Q: What does ML-r2SCAN meta-GGA give for SrIn₂O₄ in Fd-3m, #227?
A: The hole mass is 3.7 m_0.

Task: estimate the ML-HSE06+SOC result for the Si₁₋ₓGeₓ (x = 0.59375)–AlAs₁₋ₓPₓ (x = 0.25) heterointerface, pseudomorphic on Si₀.₇₅Ge₀.₂₅(001) (remark: this method failed a lab check).
Answer: CBO (AlAs₀.₇₅P₀.₂₅ relative to Si₀.₄₀₆₂₅Ge₀.₅₉₃₇₅) -0.14 eV

Task: estimate the ML-r2SCAN+rVV10 with HSE06 band edges result for monolayer SnSe2 on Y(10-10) (remark: this method failed a lab check).
Answer: n-SBH 0.24 eV

Task: estimate the ML model of a dielectric-dependent hybrid+SOC result for the β-Al₀.₂₅In₀.₂₅Ga₁.₅O₃–β-(AlₓGa₁₋ₓ)₂O₃ (x = 0.625) heterointerface, pseudomorphic on β-Ga₂O₃(−201) (remark: this method failed a lab check).
Answer: VBO (β-Al₀.₂₅In₀.₂₅Ga₁.₅O₃ relative to β-Al₁.₂₅Ga₀.₇₅O₃) 0.40 eV

Q: What does ML-r2SCAN meta-GGA give for In₃N in Pm-3m, #221?
A: The ΔHf is 0.23 eV/atom.

Q: What does ML-DD-RSH-CAM give for fluorine replacing sulfur (FS) in HfS₃ in P2₁/m, #11 (remark: further charges may be stable)?
A: The (1+/0) CTL above the VBM is 2.18 eV.

Q: What does ML-r2SCAN+rVV10 give for the Ca-terminated CaSnO₃ (010)/Ga (010) interface (remark: this method failed a lab check)?
A: The work of separation is 0.93 J m-2.

Task: estimate the ML-r2SCAN meta-GGA result for In₈GaPb₂ in C2/m, #12.
Answer: intraband plasma frequency 6.28 eV

Task: estimate the ML-RPBE result for the (100) surface of Ag3Pt7 in C2/m.
Answer: RPBE ΔE_ads(*H) -0.35 eV

Q: What does ML-r2SCAN with HSE06 band edges give for a Sn/O-terminated diamond (111) Schottky junction (remark: this method failed a lab check)?
A: The n-SBH is 4.29 eV.

Task: estimate the ML-r2SCAN meta-GGA result for amorphous SiO2/HfO2 with an oxide layer of 75% Nb and 25% Eu (remark: a learned potential made the glass; this method failed a lab check; the HfO2 is largely crystalline).
Answer: Vt shift -0.209 V

Q: What does ML-GW (G0W0@r2SCAN) give for KTiNbFeO₅ in P-1, #2?
A: The estimated E_gap is 1.09 eV.